# Output of a DFT surrogate for known or invented materials (not calculations)

ML-DD-r²SCANH with spin-orbit coupling run on IrSbSe (space group P2_13) finished: estimated electronic band gap = 1.7 eV
ML-HSE06 run on Ba3Sr2Sn4O13 (space group P3) finished: estimated electronic band gap = 3.4 eV
ML-HSE06 run on AlIn3SbSe8 (space group C2/m) finished: estimated electronic band gap = 0.0 eV
ML-HSEsol run on ordered MgTe0.25Se0.75 (space group Pmn2_1) finished: estimated electronic band gap = 3.4 eV
ML-HSE06 run on KAg3Te3 (space group R-3) finished: estimated electronic band gap = 0.0 eV
ML-HSE06 run on Mn2HfS6 (space group Immm) finished: estimated electronic band gap = 0.8 eV
ML-HSE06 run on Ti10Ni3Te6 (space group Cm) finished: estimated electronic band gap = 0.0 eV
ML-HSE06 run on K2Mg6(CO3)7 (space group P-62c) finished: estimated electronic band gap = 6.6 eV
ML-HSE06+D3 run on KZnAlSbAs (space group Pnma) finished: estimated electronic band gap = 1.0 eV
ML-HSE06 run on Lu5Si9N17 (space group P-42m) finished: estimated electronic band gap = 3.7 eV
ML-HSE06 run on C6F6Cl2CuN4 (space group P2_1) finished: estimated electronic band gap = 3.6 eV
ML-HSE06 run on SrNiIn4Al4F30 (space group P-1) finished: estimated electronic band gap = 3.5 eV
ML-DD-RSH-CAM with spin-orbit coupling run on NdAlTiO5 (space group C2/c) (remark: 4f levels left out) finished: estimated electronic band gap = 5.8 eV
ML-HSE06 run on BiMgAsTeO8 (space group P1) finished: estimated electronic band gap = 3.6 eV
ML-HSE06 run on Sr3Sc2ZrAs6 (space group C2/m) finished: estimated electronic band gap = 0.0 eV
ML-HSE06 run on Ba2LuAsO6 (space group P3) finished: estimated electronic band gap = 4.7 eV
ML-HSE06 run on AgV3O8 (space group P-3m1) finished: estimated electronic band gap = 1.9 eV
ML-G0W0 with spin-orbit coupling run on C22H30O6S2 (space group P-1) finished: estimated electronic band gap = 5.8 eV
ML-HSE06 run on Na3Er2Nb3Mo2O18 (space group P2_1) (remark: 4f levels left out) finished: estimated electronic band gap = 4.3 eV
ML-HSE06+D3 run on AgMgBeGeS4 (space group Pc) finished: estimated electronic band gap = 1.9 eV
ML-HSE06 run on Ta2Ni3Te10Rh6 (space group P-6c2) finished: estimated electronic band gap = 0.0 eV
ML-HSE06 run on K3RbTi4Mn4S12 (space group P4mm) finished: estimated electronic band gap = 0.5 eV
ML-HSE06 run on NpCl3 (space group P6_3/m) finished: estimated electronic band gap = 4.0 eV
ML-HSE06 run on Sr2AgInAsPH2 (space group R3m) finished: estimated electronic band gap = 1.3 eV
ML-HSE06 run on CrTaO4 (space group Pmmm) finished: estimated electronic band gap = 2.9 eV
ML-HSE06 run on LiFeBr4 (space group I-4) finished: estimated electronic band gap = 3.1 eV
ML-HSE06 run on Bi2SbP (space group R3m) finished: estimated electronic band gap = 0.0 eV
ML-HSE06+D3 run on ordered Ga0.2Al0.8As (space group Imm2) finished: estimated electronic band gap = 2.1 eV
ML-HSE06 run on Ba3Sr9As2O16 (space group R-3) finished: estimated electronic band gap = 3.1 eV
an ML model of an optimally tuned hybrid with spin-orbit coupling run on RbGaO2 (space group Fd-3m) finished: estimated electronic band gap = 6.0 eV
ML-HSE06 run on MgNiAs2O7 (space group P1) finished: estimated electronic band gap = 4.6 eV
ML-HSE06 run on Sr2LaGdMn2B2O12 (space group P-1) finished: estimated electronic band gap = 2.6 eV